Machine-learning estimates, not calculations

At the ML-predicted DFT-HSE06 level, a vanadium interstitial paired with C incorporated on the O sublattice in m-zirconia shows a pair binding energy ((C_O-vanadium_i)⁸⁺ from C_O⁶⁺ + vanadium_i²⁺, positive means attraction) of -1.47 eV.
At the surrogate DFT-HSE06 level, P incorporated on the O sublattice paired with Nb incorporated on the Y sublattice in C-type yttrium oxide shows a pair binding energy ((Nb_Y-P_O)⁵⁺ from Nb_Y²⁺ + P_O³⁺, positive means attraction) of -0.53 eV.
At the estimated DFT-HSE06 level, a N interstitial paired with Li incorporated on the Hf sublattice in m-hafnium oxide shows a pair binding energy ((Li_Hf-N_i)⁻ from Li_Hf³⁻ + N_i²⁺, positive means attraction) of 3.16 eV.
According to surrogate DFT-HSE06, Zr incorporated on the Hf sublattice paired with Zr incorporated on the Hf sublattice in zircon-type hafnium silicate has a pair binding energy ((Zr_Hf-Zr_Hf)⁻ from Zr_Hf⁻ + Zr_Hf⁰, positive means attraction) of 0.15 eV.
At the estimated DFT-HSE06 level, a N interstitial paired with Na incorporated on the C sublattice in 4H-silicon carbide shows a pair binding energy (neutral pair from neutral constituents, positive means attraction) of 2.29 eV.
At the surrogate DFT-HSE06 level, Sc incorporated on the Al sublattice paired with Cl incorporated on the O sublattice in α-alumina shows a pair binding energy ((Cl_O-Sc_Al)²⁻ from Cl_O⁻ + Sc_Al⁻, positive means attraction) of 1.39 eV.
At the ML-predicted DFT-HSE06 level, a Si interstitial paired with a N interstitial in diamond cubic silicon shows a pair binding energy ((N_i-Si_i)⁺ from N_i⁰ + Si_i⁺, positive means attraction) of 3.5 eV.
At the ML-predicted DFT-HSE06 level, O incorporated on the P sublattice paired with Ga incorporated on the P sublattice in zinc blende indium phosphide [#216] shows a pair binding energy ((Ga_P-O_P)⁺ from Ga_P⁰ + O_P⁺, positive means attraction) of 0.46 eV.